Neural-network predictions for real and hypothetical materials.

With ML-r2SCAN+rVV10, we obtain for Cl3NaTl (P3) (remark: without LO-TO splitting) a maximum zone-center phonon frequency (no LO-TO splitting) of 274 cm^-1.